Machine-learning estimates, not calculations

ML-r2SCAN+rVV10 gives a film of Au(111) (Fm-3m) on YPd3(100) (Pm-3m) a work of separation per unit area of 3 J/m².
ML-r2SCAN+rVV10 gives Fm-3m PaAs(100) on Fm-3m CaS(100) (remark: this method failed a lab check: work of separation) a work of separation per unit area of 1.5 J/m².
ML-r2SCAN+rVV10 gives a film of LaGaO3(001) (Pnma) on Cu3VS4(110) (P-43m) a work of separation per unit area of 1 J/m².
ML-r2SCAN+rVV10 predicts that a film of TiTe2(0001) (P-3m1) on ZnS(110) (F-43m) (remark: this method failed a lab check: work of separation) has a work of separation per unit area of 0.2 J/m².
ML-r2SCAN+rVV10 gives a film of NdScO3(101) (Pnma) on BaSnO3(100) (Pm-3m) a work of separation per unit area of 2.6 J/m².
ML-r2SCAN+rVV10 gives Im-3m Ta(110) on Fd-3m C(111) (remark: this method failed a lab check: work of separation) a work of separation per unit area of 6.1 J/m².
ML-r2SCAN+rVV10 predicts that Fm-3m Th(100) on Pnma HfSi(110) has a work of separation per unit area of 2.5 J/m².
ML-r2SCAN+rVV10 predicts that a film of LaGa2(10-12) (P6/mmm) on TiC(100) (Fm-3m) has a work of separation per unit area of 2.1 J/m².
ML-r2SCAN+rVV10 gives a film of Ni3C(10-14) (R-3c) on HfO2(11-1) (P21/c) (remark: this method failed a lab check: work of separation) a work of separation per unit area of 1.8 J/m².
ML-r2SCAN+rVV10 gives a film of Nb2GaC(0001) (P63/mmc) on Co(10-10) (P63/mmc) a work of separation per unit area of 4.7 J/m².
ML-r2SCAN+rVV10 predicts that the Y(0001)–Li-terminated LiAlO2(101) interface (remark: this method failed a lab check: a work of adhesion's change between two substrates) has an interface separation energy of 1 J/m².
ML-r2SCAN+rVV10 gives Pm-3m TiRe(111) on Fm-3m TiN(100) a work of separation per unit area of 3.1 J/m².
ML-r2SCAN+rVV10 gives Fm-3m Au(111) on R-3c Ti2O3(11-20) a work of separation per unit area of 1.3 J/m².
ML-r2SCAN+rVV10 predicts that a film of RuAl2(001) (Fddd) on Sb2TeSe2(0001) (R3m) has a work of separation per unit area of 1 J/m².
ML-r2SCAN+rVV10 predicts that a film of Ho2O2Se(0001) (P-3m1) on MnPS3(001) (C2/m) has a work of separation per unit area of 0.4 J/m².
ML-r2SCAN+rVV10 gives a film of TaRuSb(110) (F-43m) on GaN(110) (F-43m) a work of separation per unit area of 2.6 J/m².
ML-r2SCAN+rVV10 gives a film of PrPt2(100) (Fd-3m) on NbRh3(100) (Pm-3m) a work of separation per unit area of 4.2 J/m².
ML-r2SCAN+rVV10 predicts that a film of NiB(111) (Cmcm) on Al(110) (Fm-3m) has a work of separation per unit area of 2.3 J/m².
ML-r2SCAN+rVV10 predicts that a film of Pt(111) (Fm-3m) on Zr2Se(010) (Pnnm) has a work of separation per unit area of 4.5 J/m².
ML-r2SCAN+rVV10 gives Fddd TiSi2(111) on Fm-3m GdSb(100) a work of separation per unit area of 1.5 J/m².
ML-r2SCAN+rVV10 predicts that R-3m Ba2PCl(0001) on R-3c AlF3(0001) has a work of separation per unit area of 0.7 J/m².
ML-r2SCAN+rVV10 gives a film of SrSn2As2(0001) (R-3m) on NaNO3(0001) (R-3c) (remark: this method failed a lab check: work of separation) a work of separation per unit area of 0.2 J/m².
ML-r2SCAN+rVV10 predicts that a film of DyH2(110) (Fm-3m) on BiNbO4(010) (Pnna) (remark: this method failed a lab check: work of separation) has a work of separation per unit area of 1.7 J/m².
ML-r2SCAN+rVV10 gives P-6m2 NbN(10-11) on R-3m SrSn2As2(0001) a work of separation per unit area of 1.6 J/m².